Machine-learning estimates, not calculations

compound; method; remark; ideal work of separation (W_sep) [J/m^2]
P63/mmc Ti(0001) on Fd-3m YNi2(110); ML-estimated r2SCAN+rVV10; -; 4.31
Zn₃Mo₂O₉(10-2) deposited on ZnP₂(001); ML-estimated r2SCAN+rVV10; -; 0.56
NiSb₂(101) deposited on RuO₂(110); ML-estimated r2SCAN+rVV10; -; 1.54
NiAl(110) deposited on Ag₂SO₄(111); ML-estimated r2SCAN+rVV10; this method failed a lab check: work of separation; 1.66